Estimates, from a fitted model

Columns: ML-estimated thermal conductivity [W/(m K)]; ML-estimated Debye temperature [K]
Rb2AgBiBr6 0.37 140
Cd0.1Zn0.9S 6.6 330
Si2.3Ge0.7N3.71O0.22 19 820
Sr1.97Ca0.03NiWO6 2.9 420
mercury dihydride 2.9 130
Rb3Na6ErI9Cl3 0.44 140
CeFe4O12 4.7 460
K1.225Tl0.025Bi7.25Pb3.5Se15 0.65 170
DyCl3O12 1.9 290
Cu2Ge3P4O2 4.2 340
Sm0.01Yb0.99VO4 4.3 420
TmCoSb 2.4 270
NaCl2AuO 1.2 170
MgGa2GeS6 1.8 300
PdAg4Sb1.8Bi0.2S6 0.30 150
ZrFeSb 9 330
Gd3B5O12 6.4 600
InAs0.98Bi0.02 [F-43m] 13 240
Li2AgAsSe4 0.70 200
chromium diarsenide 6.4 430
RbSe 0.8 150
B4.222C0.6Si0.4 48 1300
Na2ReCl6 1.0 180
Tl3AgS2 0.45 120
LiP4Rh6 14 340